Surrogate-model predictions.

Formula & Space group & Functional & Predicted energy gap [eV] \\
\hline
Rb₆TeCl₃ & R3̄c, rhombohedral & ML-r2SCAN+rVV10 & 0.00 \\
Ba₂IrO₅ & Pna2₁, orthorhombic & ML-r²SCAN & 0.90 \\
BaBPO₅ & P2₁/c, monoclinic & ML-r²SCAN & 6.43 \\
In₂RuI₇Br & P6̄, hexagonal & ML-r2SCAN+rVV10 & 1.11 \\